Sm₂Cu₂Cd [C2/c, No. 15] | ML-r²SCAN | electrical resistivity at 300 K: 76 micro-ohm cm
Zr₂Mo₂C₃ [C2/m, No. 12] | ML-r²SCAN | electrical resistivity at 300 K: 32.3 micro-ohm cm
DySc₂Ru₂Ir [P4/mmm, No. 123] | ML-r²SCAN | electrical resistivity at 300 K: 5.4 micro-ohm cm
Al₂Ga₂PdRh [P4/mmm, No. 123] | ML-r²SCAN | electrical resistivity at 300 K: 16.6 micro-ohm cm
Ta2Mn16SiC5 [P21/m] | ML-r²SCAN | electrical resistivity at 300 K: 138 micro-ohm cm
MgNi₅As₄ [P4₂mc, No. 105] | ML-PBEsol with spin–orbit coupling | electrical resistivity at 300 K: 34.3 micro-ohm cm
AgCd5 [Cm] | ML-r²SCAN | electrical resistivity at 300 K: 6.1 micro-ohm cm
PdGa₂Cu₉ [P6₃/mmc, No. 194] | ML-r²SCAN | electrical resistivity at 300 K: 6.8 micro-ohm cm